Machine-learning estimates, not calculations

| Compound | Symmetry | Case | Functional | Binding energy for (Al_Si-Ca_Si)′ from Al_Si′ + Ca_Si^× (positive means attraction) [eV] |
|---|---|---|---|---|
| quartz (SiO2) | P3221 | Al-Ca pair (Al_Si–Ca_Si) | surrogate DFT-HSE06 | 0.98 |